SrZn5 (Cmcm), neutral Zn vacancy, Zn-rich | ML-r2SCAN | E_f: 0.85 eV
La3GaN (#221), neutral N monovacancy, N-rich chemical potentials | ML-r2SCAN+rVV10 | E_f: 4.11 eV
W2SeS3 (P3m1), neutral S vacancy, S-rich | ML-HSE06+D3 | E_f: 3.40 eV
Ti2NbGa3 (#65), neutral Nb monovacancy, Nb-rich chemical potentials | ML-r2SCAN | E_f: 2.21 eV
LiMg9O10 (#2), neutral O monovacancy, O-rich chemical potentials | ML-r2SCAN | E_f: 1.05 eV
Rb2F5 (#2), neutral Rb monovacancy, Rb-rich chemical potentials | ML-r2SCAN | E_f: 6.46 eV
Ca2CoWO6 (#2), neutral Co monovacancy, Co-rich chemical potentials | ML-r2SCAN+U | E_f: 3.67 eV
Ti2Pt4Cu3 (#12), neutral Pt monovacancy, Pt-rich chemical potentials | ML-r2SCAN | E_f: 2.06 eV
YMgBi (P-62m), neutral Y vacancy, Y-rich | ML-r2SCAN | E_f: 1.16 eV
Ca3Hg2As2Se2 (#166), neutral Se monovacancy, Se-rich chemical potentials | ML-r2SCAN+rVV10 | E_f: 4.58 eV
YAsO4 (I41/a), neutral As vacancy, As-rich | ML-r2SCAN | E_f: 9.98 eV
Co8Nd3Fe4HfO24 (P4/m), neutral O vacancy, O-rich | ML-r2SCAN | E_f: 3.34 eV
InSe2 (#12), neutral Se monovacancy, Se-rich chemical potentials | ML-r2SCAN+rVV10 | E_f: 0.74 eV
CuSbSe2 (#156), neutral Cu monovacancy, Cu-rich chemical potentials | ML-r2SCAN | E_f: -0.03 eV
B12H8CdSe8Mo2 (#2), neutral H monovacancy, H-rich chemical potentials | ML-r2SCAN+rVV10 | E_f: 1.47 eV
BiSbSe3 (#160), neutral Se monovacancy, Se-rich chemical potentials | ML-r2SCAN+rVV10 | E_f: 1.65 eV
Li6ThZn3S8 (Pc), neutral Li vacancy, Li-rich | ML-r2SCAN | E_f: 3.45 eV
Rb2TiF6 (#186), neutral F monovacancy, F-rich chemical potentials | ML-r2SCAN | E_f: 5.36 eV
Nb2SO7 (#31), neutral O monovacancy, O-rich chemical potentials | ML-r2SCAN+rVV10 | E_f: 2.86 eV
SrSc4Cu5 (#123), neutral Sc monovacancy, Sc-rich chemical potentials | ML-r2SCAN | E_f: 1.97 eV
Pr3YO6 (#148), neutral Y monovacancy, Y-rich chemical potentials | ML-r2SCAN | E_f: 13.80 eV
CsMo4N5 (P4/mmm), neutral N vacancy, N-rich | ML-r2SCAN | E_f: 1.27 eV
La4IrSi (#11), neutral La monovacancy, La-rich chemical potentials | ML-r2SCAN | E_f: 1.57 eV
ordered Mg0.75Cd0.25Se (#215), neutral Se monovacancy, Se-rich chemical potentials | ML-r2SCAN+rVV10 | E_f: 3.85 eV
CaPd2Sn2 (I4/mmm), neutral Ca vacancy, Ca-rich | ML-r2SCAN | E_f: 3.12 eV
AgSbF6 (#206), neutral Sb monovacancy, Sb-rich chemical potentials | ML-r2SCAN | E_f: 11.63 eV
Ni2VCa (#225), neutral Ca monovacancy, Ca-rich chemical potentials | ML-r2SCAN | E_f: 0.97 eV
HfS2 (#166), neutral S monovacancy, S-rich chemical potentials | ML-r2SCAN+rVV10 | E_f: 4.03 eV
BaMg6Al3 (#14), neutral Al monovacancy, Al-rich chemical potentials | ML-r2SCAN | E_f: 0.71 eV
TiTa4Nb4 (I4/mmm), neutral Ta vacancy, Ta-rich | ML-r2SCAN | E_f: 2.88 eV
PbHf3O7 (#11), neutral Hf monovacancy, Hf-rich chemical potentials | ML-r2SCAN | E_f: 13.60 eV
SmZrHgGa (#216), neutral Hg monovacancy, Hg-rich chemical potentials | ML-r2SCAN | E_f: 1.01 eV